LiBiS2 (Fdd2)
functional: ML-DFT (r2SCAN)
direction-averaged phonon thermal conductivity of the isotopically pure crystal at 300 K from the Boltzmann transport equation with r2SCAN: 1.15 W m-1 K-1

Cs2Sr2Se2S (R-3m), at 300 K
functional: ML-DFT (r2SCAN)
isotopically pure κph: 1.72 W m-1 K-1

Re4MoCa3O20 (No. 9), calculated at 300 K
functional: ML-DFT (r2SCAN)
isotopically pure κph: 0.72 W m-1 K-1

CuYBaTe3 (No. 11), temperature: 300
functional: ML-r²SCAN+rVV10
direction-averaged phonon thermal conductivity of the isotopically pure crystal at 300 K from the Boltzmann transport equation with r2SCAN: 1.56 W m-1 K-1

Tl2Pb2ZrTe5 (P41), temperature: 300
functional: ML-r²SCAN+rVV10
direction-averaged phonon thermal conductivity of the isotopically pure crystal at 300 K from the Boltzmann transport equation with r2SCAN: 0.48 W m-1 K-1

MgGa2Te4 (I-4), at 300 K
functional: ML-r²SCAN+rVV10
isotopically pure κph: 4.3 W m-1 K-1

ZrAl3ZnN5 (No. 4), calculated at 300 K
functional: ML-DFT (r2SCAN)
isotopically pure κph: 27.5 W m-1 K-1

Rb2SiSe4 (C2/m), temperature: 300
functional: ML-r²SCAN+rVV10
direction-averaged phonon thermal conductivity of the isotopically pure crystal at 300 K from the Boltzmann transport equation with r2SCAN: 0.54 W m-1 K-1

Tl2CeCl6 (P-3m1), at 300 K
functional: ML-r²SCAN+rVV10
isotopically pure κph: 0.43 W m-1 K-1

Sr2MgAs2 (No. 164), calculated at 300 K
functional: ML-r²SCAN+rVV10
isotopically pure κph: 2.18 W m-1 K-1

HfOBr2 (No. 160), temperature: 300
functional: ML-r²SCAN+rVV10
direction-averaged phonon thermal conductivity of the isotopically pure crystal at 300 K from the Boltzmann transport equation with r2SCAN: 10.5 W m-1 K-1

C13H8Br2O (No. 37), calculated at 300 K
functional: ML-DFT (r2SCAN)
isotopically pure κph: 1.40 W m-1 K-1

CuIrCs2Cl5 (No. 43), calculated at 300 K
functional: ML-r²SCAN+rVV10
isotopically pure κph: 0.40 W m-1 K-1

NiGeF6 (No. 148), calculated at 300 K
functional: ML-r²SCAN+U
isotopically pure κph: 9.4 W m-1 K-1

C4H4O3N2 (P212121), at 300 K
functional: ML-r²SCAN+rVV10
isotopically pure κph: 1.63 W m-1 K-1

MgGe2O3 (P3m1)
functional: ML-r²SCAN+rVV10
direction-averaged phonon thermal conductivity of the isotopically pure crystal at 300 K from the Boltzmann transport equation with r2SCAN: 12.5 W m-1 K-1

Rb2CdSnTe4 (I-42m), at 300 K
functional: ML-r²SCAN+rVV10
isotopically pure κph: 1.04 W m-1 K-1

Ir2Rb3Cl9 (No. 194), calculated at 300 K
functional: ML-r²SCAN+rVV10
isotopically pure κph: 0.61 W m-1 K-1

SnIn4ZnMg3O12 (No. 8)
functional: ML-DFT (r2SCAN)
direction-averaged phonon thermal conductivity of the isotopically pure crystal at 300 K from the Boltzmann transport equation with r2SCAN: 11.7 W m-1 K-1

Mg3Sb2Te6 (No. 163), temperature: 300
functional: ML-DFT (r2SCAN)
direction-averaged phonon thermal conductivity of the isotopically pure crystal at 300 K from the Boltzmann transport equation with r2SCAN: 0.95 W m-1 K-1

KNdS2 (R-3m), at 300 K
functional: ML-DFT (r2SCAN)
isotopically pure κph: 4.2 W m-1 K-1

TaAgK2S4 (No. 70), calculated at 300 K
functional: ML-r²SCAN+rVV10
isotopically pure κph: 0.48 W m-1 K-1

BeH2 (P42/mnm), at 300 K
functional: ML-DFT (r2SCAN)
isotopically pure κph: 47 W m-1 K-1

Ni3Ca2O8 (No. 166)
functional: ML-DFT (r2SCAN)
direction-averaged phonon thermal conductivity of the isotopically pure crystal at 300 K from the Boltzmann transport equation with r2SCAN: 27.7 W m-1 K-1